# Approximate values from a learned model (not simulated directly)

Ca3MgO4 (space group Cmmm, no. 65), point defect H_i, in the growth limit that most favours this defect; ML-r²SCAN with HSE06 band edges (remark: further charges may be stable); formation energy with the Fermi level at midgap: 1.40 eV
Ag3TaSe2Te2 (space group Cmm2, no. 35), point defect Sb_Te, in the growth limit that most favours this defect; ML-r²SCAN+rVV10 with HSE06 band edges (remark: further charges may be stable); formation energy with the Fermi level at midgap: 1.00 eV
Ag2InGaTe2Se2 (space group C2, no. 5), point defect Na_i; an ML model of the study of a defect (r²SCAN+rVV10, against HSE06's band edges) (remark: further charges may be stable); ΔH_f of the defect at E_F = E_VBM + E_g/2 in its most favorable growth limit: 0.93 eV
Mg3Al2N4 (space group C2/c), interstitial Ge; an ML model of the study of a defect (r²SCAN, against HSE06's band edges) (remark: further charges may be stable); ΔH_f of the defect at E_F = E_VBM + E_g/2 in its most favorable growth limit: 5.38 eV
Li2LuGe2SbTe6 (space group P-1, no. 2), point defect P_Te; an ML model of the study of a defect (r²SCAN, against HSE06's band edges) (remark: further charges may be stable); ΔH_f of the defect at E_F = E_VBM + E_g/2 in its most favorable growth limit: 0.45 eV
InGaAs2 (space group P-4m2, no. 115), point defect As_i, in the growth limit that most favours this defect; ML-r²SCAN+rVV10 with HSE06 band edges (remark: further charges may be stable); formation energy with the Fermi level at midgap: 2.58 eV
Sc2Se3 (scandium(III) selenide) (space group Fddd, no. 70), point defect H_i; an ML model of the study of a defect (r²SCAN, against HSE06's band edges) (remark: further charges may be stable); ΔH_f of the defect at E_F = E_VBM + E_g/2 in its most favorable growth limit: 1.41 eV
K3GaS3 (space group Cmmm, no. 65), point defect K_i, in the growth limit that most favours this defect; ML-r²SCAN with HSE06 band edges (remark: further charges may be stable); formation energy with the Fermi level at midgap: 0.74 eV